ML-r²SCAN gives tetragonal Co$_4$Ni$_5$(001) surface in I4/mmm a vacuum work function of 4.54 eV.
ML-r²SCAN+rVV10 gives amorphous zinc germanium tungsten indium oxide (Ge/(Zn+Ge+W+In) = 0.28, W/(Zn+Ge+W+In) = 0.19, In/(Zn+Ge+W+In) = 0.08) (remark: a learned potential made the glass) a density ρ of 5.61 g/cm³.
ML-r²SCAN+rVV10 with HSE06 band edges predicts that Cu(111) on LiTaO3(10−10) (lithium niobate structure) has a Schottky barrier height for electrons of 1.46 eV.
ML-r²SCANh gives tetragonal Cu$_8$ZnAl$_{27}$As$_{18}$Se$_{18}$ in P$\bar{4}$m2 an E$_f$ of -0.73 eV per atom.
ML-r²SCAN+rVV10 with HSE06 band edges gives Fm-3m CaF2(110) on Pmn21 AgCd2GaS4(100) an E$_v$(CaF$_2$) - E$_v$(AgCd$_2$GaS$_4$) of -3.77 eV.
ML-HSE06 predicts that trigonal Tl$_4$Ti$_3$O$_8$ in P$\bar{3}$m1 has an estimated bandgap of 2.90 eV.
ML-r²SCAN gives ScMoN3 in R3c an average electron effective mass of 1.00 m₀.
ML-r²SCAN+U predicts that the (01-1) surface of Fe4Ni7Sn2W2O23 in P-1 has a specific surface energy of 1.15 J/m2.
ML-r²SCAN predicts that tetragonal Mg$_2$ZrAg in P4/mmm has an estimated bandgap of 0.00 eV.
ML-r²SCAN gives trigonal Al$_3$Ga$_8$Cu$_3$Pd$_2$ in P3m1 a bulk modulus of 103 GPa.
ML-r²SCAN gives orthorhombic HfGeP(021) surface in Cmcm a vacuum work function of 4.80 eV.
ML-r²SCAN with hybrid band edges predicts that a-GeMgO$_3$ deposited on Ge (remark: a learned potential made the glass; this method failed a lab check) has an E$_c$(GeMgO$_3$) - E$_c$(Ge) of 1.68 eV.